{"formula": "amorphous Ca0.38Si0.36Ge0.26O1.023N0.398", "xc": "ML-r2SCAN", "remark": "a learned potential made the glass", "low-frequency dielectric constant": 10.2}
{"formula": "crystalline Mg3Rh/amorphous SiO2", "xc": "ML-r2SCAN", "remark": "a learned potential made the glass; this method failed a lab check", "effective work function [eV]": 3.31}
{"formula": "CdBaGe2As4", "sg": "No. 82", "xc": "ML-r2SCAN", "bulk elastic modulus [GPa]": 49.3}
{"formula": "Ga2CuLiS4", "sg": "No. 82", "case": "(101) slab", "xc": "ML-r2SCAN+rVV10", "surface energy per unit area [J/m2]": 0.72}
{"formula": "TiB (001) on a PdAs2 (110) substrate", "xc": "ML-r2SCAN+rVV10", "remark": "this method failed a lab check", "work of separation (WoS) [J/m2]": 3.20}
{"formula": "PdHfGe", "sg": "No. 216", "case": "(100) slab", "xc": "ML-r2SCAN", "surface energy per unit area [J/m2]": 1.89}
{"formula": "CaPt5Au2", "sg": "I4/mmm", "xc": "ML-r2SCAN", "elastic shear modulus [GPa]": 48.6}
{"formula": "VAl4Sr6Na7O18", "sg": "No. 1", "xc": "ML-HSE06", "predicted band gap [eV]": 4.17}
{"formula": "bilayer MgCl2", "xc": "ML-r2SCAN+rVV10", "remark": "this method failed a lab check", "reversible work of separation per unit interface area [J/m2]": 0.168}
{"formula": "BaAg5 (0001)/MgAl2O4 (110) interface", "xc": "ML-r2SCAN+rVV10 with HSE06 band edges", "remark": "this method failed a lab check", "barrier height ΦBn [eV]": 3.06}
{"formula": "TiGe2 (010) on an InP (100) substrate", "xc": "ML-r2SCAN+rVV10", "remark": "this method failed a lab check", "work of separation (WoS) [J/m2]": 1.73}
{"formula": "MgTe2O5", "sg": "No. 60", "case": "Sb_Te defect", "xc": "ML-DD-RSH-CAM", "remark": "further charges may be stable", "acceptor ionization energy (0/-) [eV]": 1.11}
{"formula": "ZnAl2S4 (110)/rhombohedral Al2O3 (0001) heterojunction", "xc": "ML-r2SCAN+rVV10 with HSE06 band edges", "band offset VBM(ZnAl2S4) − VBM(Al2O3) [eV]": 1.09}
{"formula": "Ba5OS4", "sg": "No. 79", "xc": "ML-r2SCAN", "static dielectric constant": 22.0}
{"formula": "amorphous Sn21As16Se63", "xc": "ML-HSE06", "remark": "a learned potential made the glass", "predicted Eg excluding tail states [eV]": 1.79}
{"formula": "amorphous Si0.8La0.2O1.405N0.33", "xc": "ML-r2SCAN", "remark": "a learned potential made the glass", "formation energy [eV atom⁻¹]": -2.67}